Estimates, from a fitted model

For each compound: ML-estimated bulk modulus [GPa]; ML-estimated formation enthalpy [eV/atom]; ML-estimated volume per atom V₀ [Å³]; ML-estimated linear thermal expansion coefficient [10⁻⁶/K]; ML-estimated Debye temperature [kelvin]
Mg₂MnH₆ is 66 -0.27 7.82 19.2 680
Re₀.₅₃Mo₀.₄₇O₂ is 258 -1.77 10.82 4.8 540
Nd4YCoO9 is 145 -3.36 13.88 10.3 400
Ba₅Mg₅As₃F₁₁ is 62 -3.16 18.29 16.6 370
promethium(III) sulfide is 84 -2.36 22.8 12.3 310
CsSr₂Br₅ is 16.7 -2.38 37.6 34.3 140
LaMn₀.₂₇Ga₀.₇₃O₃ is 164 -3.04 12.17 10.3 440
Cd6GeO8 (Fm-3m) is 144 -1.45 12.92 11.6 360
CaNi₃Hf₄O₁₂ is 197 -2.97 11.10 8.7 510
AgSi is 92 0.09 17.46 14.6 310
FeH3 is 107 0.08 5.73 16.1 730
Mn5In5(TiO)2 is 87 -0.67 16.12 15.9 290
TiNbMnC is 182 -0.48 12.97 8.6 480
HoGa4 is 75 -0.45 18.94 16.9 270
yttrium zirconate is 167 -3.84 13.08 9.1 580
CeIn₅Pt (P4/mmm) is 78 -0.56 23.8 16.0 210
Ca₂ZrPd₂ is 66 -0.61 23.3 16.7 230
Ru₄B₅ (C2/m) is 312 -0.32 9.54 6.6 660
Li2S0.75O0.25 is 46.5 -1.62 13.39 24.2 620
Mo₃Sn₃O is 118 -0.40 18.19 10.3 300
Mn₃As is 78 -0.24 13.86 19.6 340
P₂Te₃ is 27.5 0.04 27.5 18.1 180
AlPt3O6 is 264 -1.26 10.73 6.7 420
Pd₀.₉Pt₀.₁ is 206 -0.03 14.81 11.4 270